Properties predicted by machine learning for known or invented materials (not first-principles results):

Compound & Symmetry & Functional & Result \\
\hline
BNiTe₅ & Cmcm, No. 63 & ML-r²SCAN+rVV10 & rms Fermi velocity ⟨v_F²⟩^(1/2) 5.92 ×10⁵ m/s \\
Ba₆La₃Y₃Nb₃IO₂₆ & Fm-3m, No. 225 & ML-r²SCAN & predicted direct-gap volume deformation potential aV -3.55 eV \\
MgP₂(NH₃)₂O₆ & Pnma, No. 62 & ML-r²SCAN+U & n-type DOS effective mass 0.52 m_0 \\
BaGa₂Sn₂ & Cmcm, No. 63 & ML-r²SCAN & 13 component of the elastic stiffness tensor in Voigt notation 29 GPa \\